- Cs2MnSrCl4 (C2/m): ML-r2SCAN+rVV10 electron effective mass 0.83 m_e
- Sr3PuBr8 (P21212): ML-r2SCAN+rVV10 electron effective mass 3.9 m_e
- Rb$_2$Au$_2$P$_2$Na$_6$ (No. 12): ML-r2SCAN+rVV10 electron effective mass 0.29 m_e
- Hg$_2$Mn$_3$O$_8$ (No. 12): ML-r2SCAN+U electron effective mass 1.34 m_e
- Rb$_2$Pt$_3$LaS$_6$ (No. 69): ML-r²SCAN electron effective mass 1.29 m_e
- CuAlTeSe (R3): ML-r²SCAN electron effective mass 0.174 m_e
- Na$_2$CdCaBr$_6$ (No. 146): ML-r2SCAN+rVV10 electron effective mass 0.43 m_e
- La$_3$MoO$_7$ (No. 19): ML-r2SCAN+U electron effective mass 5.9 m_e
- GaCu2HoBa2O7 (Ima2): ML-r²SCAN electron effective mass 1.13 m_e
- Er$_2$CrS$_4$ (No. 29): ML-r²SCAN electron effective mass 0.68 m_e
- CsK$_2$YNb$_2$O$_8$ (No. 156): ML-r2SCAN+rVV10 electron effective mass 1.04 m_e
- Ba$_2$ZrSe$_2$S$_2$ (No. 55): ML-r²SCAN electron effective mass 0.46 m_e
- Tl$_4$SiTe$_2$Se$_2$ (No. 5): ML-r2SCAN+rVV10 electron effective mass 0.40 m_e
- Rb4NaLiCr2F12 (Fm-3m): ML-r2SCAN+U electron effective mass 9.1 m_e
- MoBF4 (P21/c): ML-r²SCAN electron effective mass 2.45 m_e
- Cu$_2$CdSi$_3$O$_8$Cl$_2$ (No. 13): ML-r2SCAN+rVV10 electron effective mass 25.1 m_e